Machine-learning estimates, not calculations

formula; functional; W_sep [J m-2]
Pn-3m SiC2N4(111) on Pnma BaCl2(001); ML-r2SCAN+rVV10; 0.81
Nb₅Si₃(101) [I4/mcm] on top of Pd₂Ge(112̄1) [P6̄2m]; ML-r2SCAN+rVV10; 3.56